Estimates for ideal, clean interfaces

[estimated r2SCAN+rVV10] P4/mmm SrNb4O6(001) on F-43m ScAuSn(100) (remark: this method failed a lab check: work of separation): W_sep = 1.17 J m-2
[estimated r2SCAN+rVV10] tetragonal Ca2ZnN2 (110)/scheelite CaWO4 (101) stack: W_sep = 1.1 J m-2
[estimated r2SCAN+rVV10] C2/m Ni3Sn4(100) on R-3c NdAlO3(01-12) (remark: this method failed a lab check: work of separation): W_sep = 1.45 J m-2
[estimated r2SCAN+rVV10] mullite-type Bi2Al4O9 (100)/cubic RbGeI3 (110) stack: W_sep = 0.8 J m-2
[estimated r2SCAN+rVV10] orthorhombic Nb2B3 (111)/bcc Ta (100) stack: W_sep = 4.29 J m-2
[estimated r2SCAN+rVV10] C15 YNi2 (110)/CsCl-type SmRh (110) stack: W_sep = 3.15 J m-2
[estimated r2SCAN+rVV10] monoclinic ZnAs2 (100)/orthorhombic Cs2S3 (010) stack: W_sep = 0.45 J m-2
[estimated r2SCAN+rVV10] cubic LaCd (110)/trigonal La2O3 (01-11) stack (remark: this method failed a lab check: work of separation): W_sep = 1.03 J m-2